Fe3CsSeS3 is characterized by a room-temperature ML-estimated average atomic volume of 24.1 Å³.
The ML-estimated volume per atom V₀ characteristic of Nb3Ca2CsS10 is 24 Å³.
The ML-estimated volume per atom of K2Cr3AgSe6 is 22.1 Å³ per atom (room temperature).
Per our discussion, Sr3O4 has an ML-estimated volume per atom of 16.84 Å³ per atom.